SrPt3In6 (P21/m, No. 11) / ML-r²SCAN / least unscreened plasma energy over polarisations 2.77 eV